Estimates for ideal, clean interfaces

We ran estimated r2SCAN+rVV10 on hexagonal Os (0001)/cubic BeTe (111)B (remark: this method failed a lab check: work of separation) and found that its work of separation is 1.69 J/m².
When hexagonal NiAs (10-11)/orthorhombic BaZnOS (010) is calculated with estimated r2SCAN+rVV10 (remark: this method failed a lab check: work of separation), the work of separation is 0.86 J/m².
We ran estimated r2SCAN+rVV10 on cubic VTc (100)/tetragonal LaCuOSe (100) (remark: this method failed a lab check: work of separation) and found that its work of separation is 2.33 J/m².
When C2/c Pd5B2(100) on I4/mcm CuAl2(110) is calculated with estimated r2SCAN+rVV10, the work of separation is 3.56 J/m².
We ran estimated r2SCAN+rVV10 on cubic PtIn2 (110)/orthorhombic Pd3S (001) and found that its work of separation is 2.44 J/m².
When La(111) on VC(110) (rock salt structure) is calculated with estimated r2SCAN+rVV10 (remark: this method has passed no lab check, and failed one on pairs that react), the work of separation is 3.84 J/m².
When cubic ScS (100)/cubic MgCu2 (100) is calculated with estimated r2SCAN+rVV10, the work of separation is 1.3 J/m².
We ran estimated r2SCAN+rVV10 on hexagonal WB2 (0001)/cubic TbZn (111) and found that its work of separation is 3.87 J/m².
We ran estimated r2SCAN+rVV10 on Pm-3m FeCo(110) on R-3m RbErS2(10-14) (remark: this method failed a lab check: work of separation) and found that its work of separation is 1.46 J/m².
We ran estimated r2SCAN+rVV10 on cubic SrPd2 (100)/hexagonal Ti2GaC (0001) and found that its work of separation is 3.28 J/m².
When W (110) (Pm-3n)/orthorhombic Sr2SnS4 (010) is calculated with estimated r2SCAN+rVV10 (remark: this method failed a lab check: work of separation), the work of separation is 2.08 J/m².
When hexagonal Hf5Al3N (10-10)/trigonal Ge3N4 (10-10) is calculated with estimated r2SCAN+rVV10 (remark: this method failed a lab check: work of separation), the work of separation is 3.65 J/m².
We ran estimated r2SCAN+rVV10 on P4/nmm BiOI(001) on R-3m NaErS2(10-14) and found that its work of separation is 0.34 J/m².
When tetragonal TaRu (110)/tetragonal ZnGeP2 (101) is calculated with estimated r2SCAN+rVV10 (remark: this method failed a lab check: work of separation), the work of separation is 2.88 J/m².
We ran estimated r2SCAN+rVV10 on P6/mmm LaGa2(0001) on I4/mmm Cs2HgO2(101) (remark: this method failed a lab check: work of separation) and found that its work of separation is 1.97 J/m².
When CeO2 (110) with a Sn (100) overlayer is calculated with estimated r2SCAN+rVV10 (remark: this method failed a lab check: a work of adhesion's change between two substrates), the work of separation is 1.03 J/m².
When tetragonal In (001)/trigonal SrMg2N2 (10-11) is calculated with estimated r2SCAN+rVV10 (remark: this method failed a lab check: work of separation), the work of separation is 0.76 J/m².
When tetragonal RuO2 (110)/tetragonal Ta2Ni (101) is calculated with estimated r2SCAN+rVV10, the work of separation is 4.72 J/m².
When monoclinic SrBiO3 (011)/orthorhombic AlGaN2 (010) [wurtzite (10-10)] is calculated with estimated r2SCAN+rVV10, the work of separation is 1.67 J/m².
We ran estimated r2SCAN+rVV10 on cubic ZrC (100)/hexagonal AuSn (10-11) and found that its work of separation is 1.84 J/m².
When B-ended ScB2 (0001) with a Mg (0001) overlayer is calculated with estimated r2SCAN+rVV10 (remark: this method has passed no lab check, and failed one on pairs that react), the work of separation is 4.07 J/m².
We ran estimated r2SCAN+rVV10 on orthorhombic Y3Ge5 (001)/cubic LaPd3 (100) and found that its work of separation is 3.83 J/m².
We ran estimated r2SCAN+rVV10 on tetragonal Ta3B2 (110)/rhombohedral ZnSnO3 (11-20) (remark: this method failed a lab check: work of separation) and found that its work of separation is 4.17 J/m².
We ran estimated r2SCAN+rVV10 on cubic TiC (100)/tetragonal Mn2Au (001) and found that its work of separation is 2.65 J/m².
When cubic NiMnSb (100)/tetragonal Ag2BaGeS4 (001) is calculated with estimated r2SCAN+rVV10 (remark: this method failed a lab check: work of separation), the work of separation is 1.5 J/m².
When hexagonal Ti2InN (0001)/orthorhombic Pd3B (001) is calculated with estimated r2SCAN+rVV10, the work of separation is 4.42 J/m².
We ran estimated r2SCAN+rVV10 on P63/mcm Hf5Ge3(10-10) on P42/mnm IrO2(100) and found that its work of separation is 5.96 J/m².
We ran estimated r2SCAN+rVV10 on Pmmn TaNi3(010) on P63/mmc Mg(0001) and found that its work of separation is 3.26 J/m².
When P63/mmc Tc(10-10) on F-43m CdS(110) is calculated with estimated r2SCAN+rVV10 (remark: this method failed a lab check: work of separation), the work of separation is 2.01 J/m².
When cubic TaN (100)/tetragonal TaRu (110) is calculated with estimated r2SCAN+rVV10, the work of separation is 3.73 J/m².
When hexagonal LaBr3 (10-10)/rhombohedral ZrCl2 (0001) is calculated with estimated r2SCAN+rVV10, the work of separation is 0.21 J/m².
We ran estimated r2SCAN+rVV10 on cubic Cs (111)/tetragonal Pa (110) and found that its work of separation is 0.63 J/m².